Output of a DFT surrogate for possibly hypothetical materials.

Formula	Space group	Theory	Remark	Result
72.4P₂O₅–27.6TiO₂ glass (mol%)	-	ML-r2SCAN+rVV10	a learned potential made the glass	ΔE_form -2.39 eV per atom
CaSn₂Se₃	Immm, #71	ML-r2SCAN+rVV10	-	mh 0.142 m_e